# Output of a DFT surrogate for materials that may not exist (not calculations)

Pmn21 Te2SO7(010) on P6/mmm ZrB2(10-11) | ML-r2SCAN+rVV10 (remark: this method failed a lab check) | interfacial work of separation 0.91 J m⁻²
Fd3̄m NdPt₂(111) on top of R3̄c Cr₂O₃(0001) | ML-r2SCAN+rVV10 (remark: this method failed a lab check) | interfacial work of separation 2.92 J m⁻²
Im3̄m Nb(100) on top of Cmcm Ta₃N₅(001) | ML-r2SCAN+rVV10 (remark: this method failed a lab check) | interfacial work of separation 3.88 J m⁻²
R-3m HgIn(11-20) on F-43m ZnSe(110) | ML-r2SCAN+rVV10 (remark: this method failed a lab check) | interfacial work of separation 0.49 J m⁻²
Fm3̄m Ag(100) on top of P3̄c1 Mg₄Nb₂O₉(0001) | ML-r2SCAN+rVV10 (remark: this method failed a lab check) | interfacial work of separation 0.76 J m⁻²
Cmcm MgTi₂O₅(001) on top of P4₂/mnm MgTa₂O₆(101) | ML-r2SCAN+rVV10 (remark: this method failed a lab check) | interfacial work of separation 1.43 J m⁻²
P63/mmc C(0001) on Cmcm YGe3(001) | ML-r2SCAN+rVV10 (remark: this method failed a lab check) | interfacial work of separation 0.39 J m⁻²
Fddd TiGe2(010) on Pm-3m BaSnO3(100) | ML-r2SCAN+rVV10 (remark: this method failed a lab check) | interfacial work of separation 1.63 J m⁻²
F4̄3m NbRuSb(110) on top of P4₂/mnm TiO₂(100), lattice match 2 | ML-r2SCAN+rVV10 (remark: this method failed a lab check) | interfacial work of separation 1.36 J m⁻²
I4/mmm NbPd₃(112) on top of Pbam Ca₂SnO₄(010) | ML-r2SCAN+rVV10 (remark: this method failed a lab check) | interfacial work of separation 2.61 J m⁻²
P-3m1 MgBr2(0001) on R-3m RbSmO2(0001) | ML-r2SCAN+rVV10 (remark: this method failed a lab check) | interfacial work of separation 0.12 J m⁻²
Fm3̄m Al(111) on top of Pmn2₁ Cu₂HgSiS₄(110) | ML-r2SCAN+rVV10 (remark: this method failed a lab check) | interfacial work of separation 0.73 J m⁻²
Pnma GdGaO₃(110) on top of I4/mmm NbGa₃(112) | ML-r2SCAN+rVV10 (remark: this method failed a lab check) | interfacial work of separation 1.75 J m⁻²
I41/a BaWO4(001) on Pna21 CdP2(100) | ML-r2SCAN+rVV10 (remark: this method failed a lab check) | interfacial work of separation 0.51 J m⁻²
Fm3̄m TaC(100) on top of P6₃/m Nb₃Te₄(101̄0), lattice match 2 | ML-r2SCAN+rVV10 (remark: this method failed a lab check) | interfacial work of separation 1.37 J m⁻²
Pbca ZnAs(010) on top of Fm3̄m CdO(100) | ML-r2SCAN+rVV10 (remark: this method failed a lab check) | interfacial work of separation 0.82 J m⁻²
P6₃/mmc Hf(0001) on top of P3̄m1 CaMg₂Bi₂(101̄1) | ML-r2SCAN+rVV10 (remark: this method failed a lab check) | interfacial work of separation 1.60 J m⁻²
Pcca BiGaO₃(001) on top of P1̄ HfZrO₄(110) [baddeleyite (110)], lattice match 2 | ML-r2SCAN+rVV10 (remark: this method failed a lab check) | interfacial work of separation 1.52 J m⁻²
I4₁/a AgTcO₄(001) on top of R3̄m Bi₂Se₃(0001) | ML-r2SCAN+rVV10 (remark: this method failed a lab check) | interfacial work of separation 0.29 J m⁻²
Fm-3m YN(100) on F-43m ScNiBi(110) | ML-r2SCAN+rVV10 (remark: this method failed a lab check) | interfacial work of separation 1.23 J m⁻²
Pnma SrRuO₃(010) on top of I4/mmm ZrH₂(101) | ML-r2SCAN+rVV10 (remark: this method failed a lab check) | interfacial work of separation 3.86 J m⁻²
Pn-3m SiC2N4(100) on I41/amd GdVO4(110) | ML-r2SCAN+rVV10 (remark: this method failed a lab check) | interfacial work of separation 1.32 J m⁻²
I4/mmm Sr₃Ti₂O₇(001) on top of Pm3̄m LaGaO₃(110) | ML-r2SCAN+rVV10 (remark: this method failed a lab check) | interfacial work of separation 0.87 J m⁻²
Pm-3m Ca3SnO(110) on P6/mmm YB2(10-11) | ML-r2SCAN+rVV10 (remark: this method failed a lab check) | interfacial work of separation 1.21 J m⁻²